These calculated values have been blurred a little, so none is exact

{"formula": "polar orthorhombic HfO2", "case": "Ta on Hf's site next to interstitial H", "xc": "approximate HSE06", "binding energy in the neutral charge state [eV]": 2.34}
{"formula": "alpha-Al2O3", "case": "C_O substitutional defect next to the N-on-O substitution", "xc": "approximate HSE06", "binding energy (positive if they attract) (Fermi level at mid-gap) [eV]": 0.51}
{"formula": "4H-SiC", "case": "complex formed by vanadium on the Si site and a C self-interstitial", "xc": "approximate HSE", "binding energy ((vanadium_Si-C_i)^{+} from vanadium_Si^{0} + C_i^{+}, energy cost of separating the pair) [eV]": 1.59}